Pm-3m YAg(110)/Fm-3m CdF2(110) interface
functional: ML-r2SCAN+rVV10 with HSE06 band edges
remark: this method failed a lab check
electron barrier: 0.0 eV

I41/amd Mo2N(001)/P-3m1 Pr2O2S(0001) interface, coincidence cell 2
functional: ML-r2SCAN+rVV10 with HSE06 band edges
remark: this method failed a lab check; 4f levels left out
electron barrier: 1.0 eV

Im-3m W(110) on Cmc21 Bi2SiO5(100)
functional: ML-r2SCAN+rVV10 with HSE06 band edges
remark: this method failed a lab check
electron barrier: 1.3 eV

I4/m Nb5Se4(110) on P63/mmc InGaO3(0001)
functional: ML-r2SCAN+rVV10 with HSE06 band edges
remark: this method failed a lab check
electron barrier: -0.3 eV

P-6m2 WN(0001)/R-3m LiRhO2(0001) interface
functional: ML-r2SCAN+rVV10 with HSE06 band edges
remark: this method failed a lab check
electron barrier: 2.0 eV

Fm-3m Cu(111)/P-3m1 La2O3(0001) interface, coincidence cell 3
functional: ML-r2SCAN+rVV10 with HSE06 band edges
remark: this method failed a lab check
electron barrier: 2.1 eV

Pm-3m HoTl(100) on P21/m Zn3Mo2O9(001)
functional: ML-r2SCAN+rVV10 with HSE06 band edges
remark: this method failed a lab check; 4f levels left out
electron barrier: 0.8 eV

Pmmn Cu3Ge(100)/R-3m BaTiF6(11-20) interface
functional: ML-r2SCAN+rVV10 with HSE06 band edges
remark: this method failed a lab check
electron barrier: 0.7 eV